Surrogate-model predictions

Task: estimate the ML-HSE result for interstitial Li next to interstitial Li in diamond cubic Si (Fd-3m).
Answer: binding energy (energy released on pairing) for (Li_{i}–Li_{i})[0] from Li_{i}[+] + Li_{i}[+] + 2 e⁻ -0.03 eV